Estimates for ideal, clean interfaces

According to ML-predicted r2SCAN+rVV10, an YPd₃ (111) (Pm3̄m)/LaGaO₃ (110) (Pnma) junction (remark: this method failed a lab check: work of separation) has a work of separation of 1.68 J/m^2.
According to ML-predicted r2SCAN+rVV10, a MgI₂ (011̄1) (P3̄m1)/RbTbSe₂ (101̄1) (R3̄m) junction has a work of separation of 0.56 J/m^2.
According to ML-predicted r2SCAN+rVV10, ThO₂ (110) (fluorite structure) with a Tl (0001) overlayer (remark: this method failed a lab check: a work of adhesion's change between two substrates) has a work of separation of 0.63 J/m^2.
At the ML-predicted r2SCAN+rVV10 level, Pbcn V2C(110) on I4/mmm WSi2(001) shows a work of separation of 4.81 J/m^2.
At the ML-predicted r2SCAN+rVV10 level, a TaMoN (001) (P4/nmm)/LaMg₂ (110) (Fd3̄m) junction shows a work of separation of 1.8 J/m^2.
At the ML-predicted r2SCAN+rVV10 level, a LaCuO₃ (112̄0) (R3̄c)/NbGa₃ (112) (I4/mmm) junction shows a work of separation of 2.73 J/m^2.
At the ML-predicted r2SCAN+rVV10 level, a PrHg (100) (Pm3̄m)/BaTiO₃ (112̄0) (R3m) junction (remark: this method failed a lab check: work of separation) shows a work of separation of 1.78 J/m^2.
According to ML-predicted r2SCAN+rVV10, a ZrS (001) (P4/nmm)/Cu₂HgGeS₄ (001) (I4̄2m) junction (remark: this method failed a lab check: work of separation) has a work of separation of 0.5 J/m^2.
According to ML-predicted r2SCAN+rVV10, an Y₃Ge₅ (001) (Fdd2)/CoAsS (010) (Pca2₁) junction (remark: this method failed a lab check: work of separation) has a work of separation of 1.36 J/m^2.
According to ML-predicted r2SCAN+rVV10, a SiO₂ (101̄1) (P3₂21)/MgNb₂O₆ (010) (Pbcn) junction has a work of separation of 2.3 J/m^2.
According to ML-predicted r2SCAN+rVV10, a Mo₃Si (111) (Pm3̄n)/Au (100) (Fm3̄m) junction has a work of separation of 3.41 J/m^2.
According to ML-predicted r2SCAN+rVV10, Fm-3m CrN(100) on P4/nmm LaSF(001) has a work of separation of 0.77 J/m^2.
According to ML-predicted r2SCAN+rVV10, a Ge (100) (Fd3̄m)/BaSe (100) (Fm3̄m) junction has a work of separation of 0.59 J/m^2.
At the ML-predicted r2SCAN+rVV10 level, a MoP (101̄0) (P6̄m2)/Ni₃C (101̄4) (R3̄c) junction shows a work of separation of 3.99 J/m^2.
According to ML-predicted r2SCAN+rVV10, an ErMg (110) (Pm3̄m)/Rb₂S (110) (Fm3̄m) junction (remark: this method failed a lab check: work of separation) has a work of separation of 0.88 J/m^2.
According to ML-predicted r2SCAN+rVV10, P4/mmm BaNb4O6(001) on P6222 NbGe2(10-10) has a work of separation of 1.72 J/m^2.
At the ML-predicted r2SCAN+rVV10 level, a TiSi₂ (001) (Fddd)/CoSn₂ (101) (I4/mcm) junction shows a work of separation of 2.24 J/m^2.
According to ML-predicted r2SCAN+rVV10, NaCl (110) (rock salt structure) with a Be (0001) overlayer (remark: this method failed a lab check: a work of adhesion's change between two substrates) has a work of separation of 0.41 J/m^2.
At the ML-predicted r2SCAN+rVV10 level, a KMgH₃ (110) (Pm3̄m)/Nd₂O₂Te (103) (I4/mmm) junction shows a work of separation of 0.83 J/m^2.
According to ML-predicted r2SCAN+rVV10, P21/c Pd7Se2(001) on R-3m RbLaO2(10-14) (remark: this method failed a lab check: work of separation) has a work of separation of 1.11 J/m^2.
According to ML-predicted r2SCAN+rVV10, HfO₂ (100) (polar orthorhombic hafnia structure) with a Ni (111) overlayer (remark: this method failed a lab check: a work of adhesion's change between two substrates) has a work of separation of 1.48 J/m^2.
At the ML-predicted r2SCAN+rVV10 level, a Pb (100) (Fm3̄m)/CoPt (101) (P4/mmm) junction shows a work of separation of 2.11 J/m^2.
According to ML-predicted r2SCAN+rVV10, a NiAl (110) (Pm3̄m)/La₁₀Si₈O₃ (101̄0) (P6/mmm) junction has a work of separation of 2.12 J/m^2.
According to ML-predicted r2SCAN+rVV10, a Re (0001) (P6₃/mmc)/ZrGeO₄ (103) (I4₁/a) junction (remark: this method failed a lab check: work of separation) has a work of separation of 2.26 J/m^2.
At the ML-predicted r2SCAN+rVV10 level, Fm-3m LaSb(100) on P4/mmm NbRu(101) shows a work of separation of 2.36 J/m^2.
According to ML-predicted r2SCAN+rVV10, a Rb₂TeCl₆ (110) (Fm3̄m)/Sr₂NI (0001) (R3̄m) junction has a work of separation of 0.38 J/m^2.
According to ML-predicted r2SCAN+rVV10, a Ta₃Al₂C (110) (P4₁32)/B (112̄0) (R3̄m) junction (remark: this method failed a lab check: work of separation) has a work of separation of 4.08 J/m^2.
According to ML-predicted r2SCAN+rVV10, a Sn (100) (I4₁/amd)/MoO₂ (100) (P2₁/c) junction has a work of separation of 0.79 J/m^2.
At the ML-predicted r2SCAN+rVV10 level, P63/mmc Pt2B(0001) on Fm-3m PbSe(110) (remark: this method failed a lab check: work of separation) shows a work of separation of 1.55 J/m^2.
According to ML-predicted r2SCAN+rVV10, P63mc Ru7B3(10-10) on C2/m TaSb2(20-1) has a work of separation of 2.83 J/m^2.
At the ML-predicted r2SCAN+rVV10 level, Fm-3m DyH2(110) on P63mc ZnO(11-20) (remark: this method failed a lab check: work of separation) shows a work of separation of 1.9 J/m^2.
At the ML-predicted r2SCAN+rVV10 level, a RbLaS₂ (101̄4) (R3̄m)/C (110) (Fd3̄m) junction shows a work of separation of 0.86 J/m^2.